Machine-learning estimates, not calculations

{"compound": "Pd3Sn(110)/Ti2AlC(0001)", "method": "surrogate r²SCAN+rVV10", "separation work [J/m2]": 4.4}